Estimated by a model fitted to DFT

At the ML-estimated r²SCAN+rVV10 level, cubic GaAs (110) grown on tetragonal AlGaAs₂ (112) [zincblende (110)] shows a work per unit area to separate the interface into two free surfaces of 1.79 J/m^2.
According to ML-estimated r²SCAN+rVV10, Fd-3m LaPt2(111) on P4/nmm SrTiN2(001) (remark: this method failed a lab check: work of separation) has a work per unit area to separate the interface into two free surfaces of 1.24 J/m^2.